Surrogate-model predictions

Task: estimate the ML-predicted DFT-HSE06 result for F on N's site next to interstitial Ni in BN [F-43m] (remark: shallow levels aren't counted).
Answer: (+2/+1) CTL above the VBM 2.69 eV

Q: What does ML-DFT-HSE06 give for Al on Sc's site next to interstitial Fe in cubic Sc2O3 [Ia-3] (remark: shallow levels aren't counted)?
A: The (0/-1) CTL above the VBM is 5.44 eV.

Q: What does estimated DFT-HSE06 give for S on O's site next to Zn on Al's site in α-Al2O3 [R-3c] (remark: shallow levels aren't counted)?
A: The (+5/+3) CTL above the VBM is 0.23 eV.

Q: What does ML-estimated DFT-HSE06 give for the Ba$_{Si}$–Sc$_{Si}$ center in hafnon (HfSiO$_4$) (remark: shallow levels aren't counted)?
A: The (-1/-2) CTL above the VBM is 2.64 eV.

Q: What does estimated DFT-HSE06 give for Ba on Ga's site next to Si on As's site in zinc-blende GaAs [F-43m] (remark: shallow levels aren't counted)?
A: The (0/-1) CTL above the VBM is 0.64 eV.

Task: estimate the estimated DFT-HSE06 result for the B$_{Si}$–Mo$_{Si}$ center in sinoite (Si$_2$N$_2$O) (remark: shallow levels aren't counted).
Answer: (-1/-2) CTL above the VBM 5.4 eV

Task: estimate the estimated DFT-HSE06 result for the P$_{O}$–Sr$_{La}$ center in rhombohedral perovskite AlLaO$_3$ (remark: shallow levels aren't counted).
Answer: (+4/+2) CTL above the VBM 1.58 eV

Q: What does surrogate DFT-HSE06 give for As on In's site next to B on In's site in zinc-blende InP [F-43m] (remark: shallow levels aren't counted)?
A: The (+2/+1) CTL above the VBM is 0.58 eV.

Q: What does ML-DFT-HSE06 give for the Cd$_{Si}$–In$_{Si}$ center in zircon (ZrSiO$_4$) (remark: shallow levels aren't counted)?
A: The (+1/0) CTL above the VBM is 0.39 eV.

Q: What does estimated DFT-HSE06 give for the Na$_{Ca}$–S$_{F}$ center in fluorite CaF$_2$ (remark: shallow levels aren't counted)?
A: The (-1/-2) CTL above the VBM is 5.2 eV.

Q: What does estimated DFT-HSE06 give for the V$_{Ga}$–In$_{i}$ center in ZnGaInO$_4$ [No. 10] (an ordered alloy) (remark: shallow levels aren't counted)?
A: The (+3/+2) CTL above the VBM is 0.06 eV.

Task: estimate the surrogate DFT-HSE06 result for the Te$_{O}$–Li$_{i}$ center in rutile TiO$_2$ [No. 136] (remark: shallow levels aren't counted).
Answer: (+3/+1) CTL above the VBM 1.41 eV

Q: What does ML-DFT-HSE06 give for the C$_{O}$–Cd$_{Zr}$ center in ZrHfO$_4$ [No. 7] (an ordered alloy) (remark: shallow levels aren't counted)?
A: The (+2/0) CTL above the VBM is 3.43 eV.

Task: estimate the ML-DFT-HSE06 result for the Be$_{Si}$–Ti$_{C}$ center in 4H-SiC (remark: shallow levels aren't counted).
Answer: (+1/0) CTL above the VBM 0.46 eV

Q: What does ML-DFT-HSE06 give for the S$_{P}$–Sb$_{Ga}$ center in GaP (remark: shallow levels aren't counted)?
A: The (+3/+1) CTL above the VBM is 0.45 eV.

Q: What does ML-estimated DFT-HSE06 give for the Ta$_{Ga}$–Be$_{i}$ center in GaN (remark: shallow levels aren't counted)?
A: The (+2/+1) CTL above the VBM is 2.94 eV.

Task: estimate the estimated DFT-HSE06 result for the V$_{Al}$–Ni$_{i}$ center in AlN (remark: shallow levels aren't counted).
Answer: (-2/-3) CTL above the VBM 4.61 eV

Q: What does estimated DFT-HSE06 give for the Nb$_{Zr}$–Li$_{i}$ center in m-ZrO$_2$ (remark: shallow levels aren't counted)?
A: The (+1/0) CTL above the VBM is 4.12 eV.

Q: What does ML-DFT-HSE06 give for Fe on Si's site next to Mg on Si's site in β-Si3N4 [P63/m] (remark: shallow levels aren't counted)?
A: The (-1/-2) CTL above the VBM is 1.59 eV.

Task: estimate the ML-DFT-HSE06 result for the K$_{Ga}$–Ga$_{i}$ center in beta-Ga$_2$O$_3$ (remark: shallow levels aren't counted).
Answer: (+3/+2) CTL above the VBM 0.4 eV

Q: What does ML-predicted DFT-HSE06 give for Ba on Hf's site next to interstitial O in monoclinic HfO2 [P21/c] (remark: shallow levels aren't counted)?
A: The (0/-2) CTL above the VBM is 1.88 eV.

Task: estimate the ML-DFT-HSE06 result for the Li$_{Be}$–Nb$_{Be}$ center in wurtzite BeO (remark: shallow levels aren't counted).
Answer: (0/-1) CTL above the VBM 7.24 eV

Task: estimate the estimated DFT-HSE06 result for the Bi$_{Si}$–C$_{Si}$ center in zincblende SiGe [No. 216] (an ordered alloy) (remark: shallow levels aren't counted).
Answer: (+1/-1) CTL above the VBM 0.97 eV

Task: estimate the estimated DFT-HSE06 result for the Ga$_{Mg}$–Re$_{Mg}$ center in MgO (remark: shallow levels aren't counted).
Answer: (+3/+2) CTL above the VBM 3.08 eV

Task: estimate the surrogate DFT-HSE06 result for the As$_{La}$–V$_{La}$ center in hexagonal La$_2$O$_3$ (remark: shallow levels aren't counted).
Answer: (-3/-5) CTL above the VBM 4.16 eV

Task: estimate the ML-DFT-HSE06 result for the Fe$_{Ge}$–Ti$_{Ge}$ center in α-quartz GeO$_2$ (remark: shallow levels aren't counted).
Answer: (+1/0) CTL above the VBM 1.18 eV

Q: What does estimated DFT-HSE06 give for the Be$_{Cu}$–Be$_{Cu}$ center in Cu$_2$O [No. 224] (remark: shallow levels aren't counted)?
A: The (+2/0) CTL above the VBM is 1.09 eV.

Task: estimate the estimated DFT-HSE06 result for the Sb$_{Si}$–V$_{O}$ center in α-quartz SiO$_2$ (remark: shallow levels aren't counted).
Answer: (+2/+1) CTL above the VBM 0.61 eV

Task: estimate the ML-predicted DFT-HSE06 result for the La$_{Zn}$–Sc$_{Zn}$ center in ZnTe (remark: shallow levels aren't counted).
Answer: (+2/0) CTL above the VBM 1.71 eV